Cu₃AsP [Cmcm, orthorhombic] by ML-r2SCAN+rVV10 => plasma frequency 4.99 eV
Ru₂Ir₃Ag [P4/mmm, tetragonal] by ML-r2SCAN => plasma frequency 6.42 eV